Machine-learning estimates for real and hypothetical materials

With ML-DFT-r2SCAN, we obtain for TaCrP4 in Cm a ΔE$_{f}$ of -0.5 eV per atom.
With ML-RPBE, we obtain for the Sr$_{2}$MgN$_{2}$ (110) surface in I4/mmm, #139 an E$_{ad}$ of H using RPBE of -0.8 eV.